Formula	Space group	Case	Method	Result
K8Sb2Se	P3m1, #156	neutral antimony monovacancy, Sb-rich	ML-r2SCAN+rVV10	formation enthalpy 2.8 eV
C20H28Ga4AlO14	P-1, #2	-	ML-DFT-HSE06	estimated VBM–CBM gap 4.5 eV